ML-r²SCAN + SOC predicts that Mn7H3N2O6Rb (space group C2/c) has a r2SCAN band gap with spin-orbit coupling of 0.95 eV.